These calculated values have been blurred a little, so none is exact

A complex of yttrium on the hafnium site and yttrium on the hafnium site (Y_{Hf}–Y_{Hf}) in monoclinic hafnium oxide was studied in approximate HSE06, where its transition level ε(-1/0) measured down from the CBM equals 5.19 eV.
Within approximate HSE06, a complex of a substitutional selenium dopant and a substitutional tellurium dopant (Se_{Si}–Te_{Si}) in c-silicon is found to have a transition level ε(+1/+2) measured down from the CBM of 0.15 eV.
A complex of nitrogen on the oxygen site and silicon on the zirconium site (N_{O}–Si_{Zr}) in baddeleyite (zirconia) was studied in approximate HSE06 (remark: the host may rearrange around N_O–Si_Zr(+7); N_O–Si_Zr(+7) may not be converged; N_O–Si_Zr(+5) can rearrange into a lower defect; N_O–Si_Zr(+5) may not be converged), where its transition level ε(+5/+7) measured down from the CBM equals 4.48 eV.
A complex of oxygen on the phosphorus site and a vacant indium site (O_{P}–Va_{In}) in zincblende indium phosphide was studied in approximate HSE06 (remark: O_P–v_In can rearrange into a lower defect), where its transition level ε(-2/-1) measured down from the CBM equals 0.51 eV.
Within approximate HSE06, a complex of sulfur on the nitrogen site and a vacant nitrogen site (S_{N}–Va_{N}) in wurtzite aluminum nitride (space group P6_3mc) (remark: S_N–v_N(+4) may not be converged) is found to have a transition level ε(+3/+4) measured down from the CBM of 5.37 eV.
A complex of antisite zinc on the gallium sublattice and a vacant indium site (Zn_{Ga}–Va_{In}) in InGaZnO4 (IGZO) (space group P2/m) (ordered alloy) was studied in approximate HSE06 (remark: Zn_Ga–v_In(0) can rearrange into a lower defect; the host may rearrange around Zn_Ga–v_In(0); the host may rearrange around Zn_Ga–v_In(-1); Zn_Ga–v_In can rearrange into a lower defect), where its transition level ε(-1/0) measured down from the CBM equals 2.37 eV.